Estimates for ideal, clean interfaces

Pm-3m NbIr3(110) on Fm-3m Al(110) was studied in ML-r2SCAN+rVV10, where its work of separation equals 6.33 J/m².
I-42m Ag2BaGeS4(100) on C2/c PrNbO4(22-1) was studied in ML-r2SCAN+rVV10, where its work of separation equals 0.91 J/m².
Sr₂B₂O₅(001) grown on monoclinic BiVO₄(010) was studied in ML-r2SCAN+rVV10, where its work of separation equals 0.9 J/m².
Ta₃AlC₂(0001) grown on YTaO₄(010) was studied in ML-r2SCAN+rVV10 (remark: this method failed a lab check: work of separation), where its work of separation equals 1.68 J/m².
Fm-3m TiC(100) on Pm-3m MgPd(110) was studied in ML-r2SCAN+rVV10, where its work of separation equals 1.92 J/m².
Im-3m Nb(110) on I4/mmm Ca2ZnN2(110) was studied in ML-r2SCAN+rVV10 (remark: this method failed a lab check: work of separation), where its work of separation equals 2.61 J/m².
Mo(100) grown on GaF₃(01-12) was studied in ML-r2SCAN+rVV10 (remark: this method failed a lab check: work of separation), where its work of separation equals 1.61 J/m².
R-3m CsICl2(01-12) on Immm Rb2PtS2(011) was studied in ML-r2SCAN+rVV10, where its work of separation equals 0.33 J/m².
Within ML-r2SCAN+rVV10, MgB₉N(10-11) grown on Sr₂Sn(101) is found to have a work of separation of 2.21 J/m².
YB₂(10-11) grown on ScPd₃(111) was studied in ML-r2SCAN+rVV10, where its work of separation equals 3.06 J/m².
Fe(110) grown on CaMg₂Bi₂(0001) was studied in ML-r2SCAN+rVV10 (remark: this method failed a lab check: work of separation), where its work of separation equals 1.76 J/m².
Within ML-r2SCAN+rVV10, Tl(0001) grown on Sr₃P₄(010) (remark: this method failed a lab check: work of separation) is found to have a work of separation of 0.67 J/m².
CrO₂(100) grown on WC(11-20) was studied in ML-r2SCAN+rVV10, where its work of separation equals 2.7 J/m².
Within ML-r2SCAN+rVV10, the Fe(110)/LiNbO₃(11−20) interface (remark: this method failed a lab check: a work of adhesion's change between two substrates) is found to have a work of separation of 1.5 J/m².
Fd-3m MgCu2(110) on Fm-3m GeTe(110) was studied in ML-r2SCAN+rVV10 (remark: this method failed a lab check: work of separation), where its work of separation equals 1.74 J/m².
TiN(100) grown on TiW(100) [bcc (100)] was studied in ML-r2SCAN+rVV10, where its work of separation equals 2.36 J/m².
TiSi₂(010) (Cmcm) grown on SrTl(110) was studied in ML-r2SCAN+rVV10, where its work of separation equals 1.75 J/m².
Within ML-r2SCAN+rVV10, Pnma Cr3C2(001) on Fd-3m Ge(100) (remark: this method failed a lab check: work of separation) is found to have a work of separation of 2.76 J/m².
PdP₂O₆(010) grown on Ca₄As₂O(101) was studied in ML-r2SCAN+rVV10, where its work of separation equals 1.27 J/m².
Pmc21 InGaN2(010) [wurtzite (10-10)] on Fd-3m MgAl2O4(111) was studied in ML-r2SCAN+rVV10, where its work of separation equals 2.68 J/m².
NbTe₄(111) grown on Ir₃Si(101) was studied in ML-r2SCAN+rVV10, where its work of separation equals 2.23 J/m².
Fd-3m TiW(110) [bcc (110)] on Fm-3m HfN(100) was studied in ML-r2SCAN+rVV10, where its work of separation equals 2.86 J/m².
Cr₃Si(111) grown on YScO₃(110) was studied in ML-r2SCAN+rVV10 (remark: this method failed a lab check: work of separation), where its work of separation equals 1.94 J/m².
Within ML-r2SCAN+rVV10, YH₂(111) grown on BaAg₂(011) is found to have a work of separation of 0.86 J/m².
Within ML-r2SCAN+rVV10, LiPd(10-11) grown on hexagonal Co(10-10) is found to have a work of separation of 2.77 J/m².
Fm-3m Rh2P(100) on Fd-3m HfMo2(111) was studied in ML-r2SCAN+rVV10, where its work of separation equals 5.87 J/m².
Within ML-r2SCAN+rVV10, I-43d Y2C3(110) on Pm-3m TbZn(110) is found to have a work of separation of 2.18 J/m².
Within ML-r2SCAN+rVV10, NiTe₂(0001) grown on Sc₅Ge₃(0001) is found to have a work of separation of 2.21 J/m².
Within ML-r2SCAN+rVV10, P-3m1 Sc2C(01-11) on I4/mmm WSi2(110) is found to have a work of separation of 3.02 J/m².
Within ML-r2SCAN+rVV10, LuMg(110) grown on InGaAs₂(100) [zincblende (110)] (remark: this method failed a lab check: work of separation) is found to have a work of separation of 2.04 J/m².
Within ML-r2SCAN+rVV10, MnIr(110) grown on Ba₃SnO(110) is found to have a work of separation of 1.48 J/m².
the Ir(111)/TiSi(210) interface was studied in ML-r2SCAN+rVV10 (remark: this method has passed no lab check, and failed one on pairs that react), where its work of separation equals 4.64 J/m².